Machine-learning estimates, not calculations

formula  method  remark  work of separation [J/m²]
Al3Sc(111) on Ta-ended Ta2AlC(0001) (211 MAX structure)  estimated r2SCAN+rVV10  this method has passed no lab check, and failed one on pairs that react  3.9
Cr(100)/V₃B₄(001) interface  estimated r2SCAN+rVV10  -  6.4
Hf₅Te₄(100)/Sb(0001) interface  estimated r2SCAN+rVV10  -  0.4
P6/mmm TiB2(0001) on P63/mmc LiO(0001)  estimated r2SCAN+rVV10  this method failed a lab check: work of separation  10.4
Fm-3m VN(100) on Fd-3m Ge(111)  estimated r2SCAN+rVV10  this method failed a lab check: work of separation  1.4
ThOS(001)/ZnGeAs₂(100) interface  estimated r2SCAN+rVV10  -  0.8
PdCoO₂(0001)/AlSb(111)B interface  estimated r2SCAN+rVV10  this method failed a lab check: work of separation  3.9
ThN(100)/hexagonal CdSe(11-20) interface  estimated r2SCAN+rVV10  this method failed a lab check: work of separation  1.2
ThN(100)/NbGe₂(0001) interface  estimated r2SCAN+rVV10  -  2.4
cubic TaN(100)/PtSn(10-10) interface  estimated r2SCAN+rVV10  -  1.4
Pt(111)/SrAgP(0001) interface  estimated r2SCAN+rVV10  this method failed a lab check: work of separation  2.9
AuZn(100)/CuGaSe₂(110) interface  estimated r2SCAN+rVV10  this method failed a lab check: work of separation  1.2